Surrogate-model predictions

Task: estimate the ML-estimated r2SCAN+rVV10 result for Nb3S4(10-10) deposited on Pt2Ge(10-10).
Answer: work of separation 2.1 J/m²

Q: What does ML-estimated r2SCAN+rVV10 give for Hf5Te4(110) deposited on TiRu(110)?
A: The work of separation is 2.4 J/m².

Task: estimate the ML-estimated r2SCAN+rVV10 result for Al(111) deposited on MnPt(001).
Answer: work of separation 3.9 J/m²

Q: What does ML-estimated r2SCAN+rVV10 give for Nb3Ge(111) deposited on Li(111)?
A: The work of separation is 2.1 J/m².

Q: What does ML-estimated r2SCAN+rVV10 give for MgO(100) deposited on Mg2Ge(110)?
A: The work of separation is 0.5 J/m².

Task: estimate the ML-estimated r2SCAN+rVV10 result for AuZn(110) deposited on Ga2AsP(100) [zincblende (110)] (remark: this method failed a lab check: work of separation).
Answer: work of separation 1.4 J/m²

Task: estimate the ML-estimated r2SCAN+rVV10 result for Pt3Sn(111) on HfO2(001) (tetragonal zirconia type) (remark: this method failed a lab check: a work of adhesion's change between two substrates).
Answer: work of separation 0.9 J/m²

Q: What does ML-estimated r2SCAN+rVV10 give for Nb2AlC(0001) deposited on V2Se9(110) (remark: this method failed a lab check: work of separation)?
A: The work of separation is 3.2 J/m².

Q: What does ML-estimated r2SCAN+rVV10 give for Pnnm NiSb2(010) on F-43m InAs(110) (remark: this method failed a lab check: work of separation)?
A: The work of separation is 0.7 J/m².

Task: estimate the ML-estimated r2SCAN+rVV10 result for YPd3(100) deposited on BaWO4(001) (remark: this method failed a lab check: work of separation).
Answer: work of separation 1.2 J/m²

Q: What does ML-estimated r2SCAN+rVV10 give for BaO(100) deposited on PbF4(001)?
A: The work of separation is 1.1 J/m².

Q: What does ML-estimated r2SCAN+rVV10 give for CoGe2(111) deposited on CrB4(101)?
A: The work of separation is 2.6 J/m².